Surrogate-model predictions

- monoclinic HfO2, strontium on the hafnium site beside a potassium atom occupying a hafnium site: ML-estimated HSE06 binding energy of the neutral pair 1.67 eV
- 4H-SiC, first-neighbour pair formed by one S atom in place of a host C atom and one Cl atom in an interstitial position: estimated HSE06 (remark: shallow levels aren't counted) transition level above valence band (+1/0) 2.81 eV
- hafnon (HfSiO4), Ta on Si's site next to interstitial N: ML-estimated HSE06 (remark: shallow levels aren't counted) location of ε(+2/+1) above the valence band edge 2.03 eV
- β-Ga2O3, complex of the Cu interstitial and interstitial Li at nearest-neighbour separation: ML-HSE06 binding energy (positive if they attract) (Cu_i(+2) + Li_i(+1) → Cu_i–Li_i(+3)) -0.56 eV
- c-Si, one C atom in place of a host Si atom next to P at a site normally held by Si: surrogate HSE06 (remark: shallow levels aren't counted) thermodynamic charge transition level (0/-1) from the valence band 0.89 eV
- β-Si3N4, nearest-neighbor pair of an extra, interstitial oxygen atom and substitutional lanthanum on the silicon sublattice: ML-HSE06 (remark: shallow levels aren't counted) +1/0 ionization level above the VBM 0.67 eV
- zinc-blende GaAs, Be on Ga's site next to Y on Ga's site: ML-predicted HSE06 binding energy (positive if they attract) (Fermi level at the valence band's top) 0.13 eV
- HfZrO4 [Pc], Zn_Zr-H_i complex, an ordered alloy: ML-estimated HSE06 (remark: shallow levels aren't counted) transition level for +1/0 relative to the VBM 0.95 eV